Surrogate-model predictions

{"formula": "hexagonal Ru(10-10)/trigonal CaCd2As2(10-11) stack", "xc": "estimated r2SCAN+rVV10", "remark": "this method failed a lab check: work of separation", "work of separation [J m⁻²]": 2.25}
{"formula": "tetragonal Mo2B(211)/tetragonal TiAlN2(110) [rock salt (100)] stack", "xc": "estimated r2SCAN+rVV10", "work of separation [J m⁻²]": 2.54}
{"formula": "cubic ScPdSb(110)/tetragonal InGaP2(100) [zincblende (110)] stack", "xc": "estimated r2SCAN+rVV10", "work of separation [J m⁻²]": 1.37}
{"formula": "tetragonal TaO2(101)/trigonal Si3N4(10-10) stack", "xc": "estimated r2SCAN+rVV10", "remark": "this method failed a lab check: work of separation", "work of separation [J m⁻²]": 2.07}
{"formula": "cubic TmIn3(110)/cubic ScPdSb(110) stack", "xc": "estimated r2SCAN+rVV10", "remark": "this method failed a lab check: work of separation", "work of separation [J m⁻²]": 2.26}
{"formula": "Fm-3m Ca(110) on P63/mmc Tm(0001)", "xc": "estimated r2SCAN+rVV10", "work of separation [J m⁻²]": 1.49}
{"formula": "tetragonal Hf2Si(101)/orthorhombic SrSn(010) stack", "xc": "estimated r2SCAN+rVV10", "work of separation [J m⁻²]": 1.26}
{"formula": "P-31c Ti6O(0001) on Fd-3m HfW2(111)", "xc": "estimated r2SCAN+rVV10", "work of separation [J m⁻²]": 6.18}